Machine-learning estimates, not calculations

Calculations on tungsten carbide (10-10) [P-6m2] grown on germanium(110) [Fd-3m] with estimated r2SCAN+rVV10 (remark: this method failed a lab check: work of separation) yield a work of separation per unit area of 2.6 J m⁻².
Calculations on ScRh3(100) [Pm-3m] grown on Ni2In3(10-10) [P-3m1] with estimated r2SCAN+rVV10 yield a work of separation per unit area of 3.59 J m⁻².
Calculations on P-3m1 Ti2O(01-11) on Cmcm KCuO2(010) with estimated r2SCAN+rVV10 (remark: this method failed a lab check: work of separation) yield a work of separation per unit area of 4.6 J m⁻².
Calculations on P63/mmc Na3As(10-10) on P-3m1 ZrSe2(0001) with estimated r2SCAN+rVV10 yield a work of separation per unit area of 0.5 J m⁻².
With estimated r2SCAN+rVV10, we obtain for Gd2BiO2(001) [I4/mmm] grown on cobalt monosilicide (100) [P2_13] a work of separation per unit area of 2.43 J m⁻².
With estimated r2SCAN+rVV10, we obtain for Pt3Ge2(100) [Pnma] grown on copper monotelluride (001) [Pmmn] a work of separation per unit area of 1.22 J m⁻².
With estimated r2SCAN+rVV10, we obtain for manganese antimonide (10-10) [P6_3/mmc] grown on SRO(010) [Pnma] a work of separation per unit area of 2.2 J m⁻².
Calculations on tugarinovite-type molybdenum dioxide (100) covered by nickel monoaluminide (110) with estimated r2SCAN+rVV10 (remark: this method has passed no lab check, and failed one on pairs that react) yield an interface separation energy of 1.81 J m⁻².
With estimated r2SCAN+rVV10, we obtain for Ta2GaC(0001) [P6_3/mmc] grown on gadolinium orthogallate (001) [Pnma] (remark: this method failed a lab check: work of separation) a work of separation per unit area of 2.91 J m⁻².
Calculations on P63/mmc PtSn(10-11) on Pm-3m ZrRh3(100) with estimated r2SCAN+rVV10 yield a work of separation per unit area of 3.41 J m⁻².
With estimated r2SCAN+rVV10, we obtain for Cu3Al(021) [Pmmn] grown on tungsten ditelluride (001) [Pmn2_1] a work of separation per unit area of 0.79 J m⁻².
Calculations on boron nitride (0001) (layered boron nitride type) covered by lead(111) with estimated r2SCAN+rVV10 (remark: this method failed its lab check) yield an interface separation energy of 0.32 J m⁻².
With estimated r2SCAN+rVV10, we obtain for lithium telluride (111) [Fm-3m] grown on strontium molybdate (001) [I4_1/a] a work of separation per unit area of 0.61 J m⁻².
Calculations on cadmium(10-10) [P6_3/mmc] grown on tungsten(110) [Im-3m] with estimated r2SCAN+rVV10 yield a work of separation per unit area of 2.91 J m⁻².
Calculations on Ca4As2O(001) [I4/mmm] grown on barium hydride (011) [Pnma] with estimated r2SCAN+rVV10 yield a work of separation per unit area of 0.76 J m⁻².
With estimated r2SCAN+rVV10, we obtain for iridium(110) [Fm-3m] grown on zinc sulfide (100) [F-43m] (remark: this method failed a lab check: work of separation) a work of separation per unit area of 2.3 J m⁻².
With estimated r2SCAN+rVV10, we obtain for potassium(110) [Im-3m] grown on palladium monogermanide (101) [Pnma] a work of separation per unit area of 1.21 J m⁻².
With estimated r2SCAN+rVV10, we obtain for titanium disilicide (010) (C54 type) covered by lead(001) (remark: this method has passed no lab check, and failed one on pairs that react) an interface separation energy of 1.22 J m⁻².
Calculations on Fd-3m MgCu2(100) on Pm-3m LaSn3(110) with estimated r2SCAN+rVV10 yield a work of separation per unit area of 1.98 J m⁻².
Calculations on P4/mbm Hf3Ge2(100) on Fm-3m Pt(100) with estimated r2SCAN+rVV10 yield a work of separation per unit area of 5.61 J m⁻².
Calculations on tantalum phosphide (101) [I4_1md] grown on molybdenum disilicide (001) [I4/mmm] with estimated r2SCAN+rVV10 yield a work of separation per unit area of 2.93 J m⁻².
Calculations on P-62m Pd2Ge(11-21) on P42/mnm MnF2(101) with estimated r2SCAN+rVV10 (remark: this method failed a lab check: work of separation) yield a work of separation per unit area of 0.67 J m⁻².
Calculations on rock salt-type magnesium oxide (001) covered by thallium(0001) with estimated r2SCAN+rVV10 (remark: this method failed a lab check: a work of adhesion's change between two substrates) yield an interface separation energy of 0.41 J m⁻².
Calculations on P6/mmm YB2(11-20) on Im-3m V(100) with estimated r2SCAN+rVV10 yield a work of separation per unit area of 3.43 J m⁻².